Ba2KNb3O10 has an ML-estimated E_g of 3.29 eV at room temperature.
Ni3SnAs has an ML-estimated Debye temperature of 261 kelvins at room temperature.
Ge3O8Zr has an ML-estimated static dielectric constant of 27.7 at room temperature.
Sr0.97Ca0.03SnO3 has an ML-estimated high-frequency dielectric constant of 3.9 at room temperature.
CaSe0.2Te0.8 has an ML-estimated electron affinity of 1.19 eV at room temperature.
Li2O2Pb has an ML-estimated E_g of 3.32 eV at room temperature.
Co6Ge3K4O17 has an ML-estimated E_g of 1.94 eV at room temperature.
KYSe2 (R-3m) has an ML-estimated E_g of 3.29 eV at room temperature.